Machine-learning estimates for possibly hypothetical materials (not calculations).

triclinic Gd2MnIn2AsO9 (P-1), 300 K | ML-r²SCAN+U | median mean free path of heat-carrying phonons 39 nm
TlVBr3 (P63/mmc), at 300 K | ML-r²SCAN+U+rVV10 | median mean free path of heat-carrying phonons 3.2 nm
monoclinic NpTaO4 (C2/c), 300 K | ML-r²SCAN | median mean free path of heat-carrying phonons 22 nm
orthorhombic Pr3SiO7 (Amm2), 300 K | ML-r²SCAN | median mean free path of heat-carrying phonons 20 nm
triclinic YGeMo2AsC2Se6 (P1), 300 K | ML-r²SCAN+rVV10 | median mean free path of heat-carrying phonons 23 nm
ScTaSi2O8 (I-4m2), at 300 K | ML-r²SCAN | median mean free path of heat-carrying phonons 58 nm
cubic TiCoOsAl (F-43m), 300 K | ML-r²SCAN | median mean free path of heat-carrying phonons 101 nm
rhombohedral Zn8(SO)(O2)7 (R3), 300 K | ML-r²SCAN | median mean free path of heat-carrying phonons 26 nm
rhombohedral NaSmS2 (R-3m), 300 K | ML-r²SCAN+rVV10 | median mean free path of heat-carrying phonons 20 nm
rhombohedral Cs4CdF6 (R-3c), 300 K | ML-r²SCAN | median mean free path of heat-carrying phonons 10 nm
Y3AuO6 (Cmmm), at 300 K | ML-r²SCAN | median mean free path of heat-carrying phonons 44 nm
BaRaLa2Al2O8 (R3m), at 300 K | ML-r²SCAN | median mean free path of heat-carrying phonons 8 nm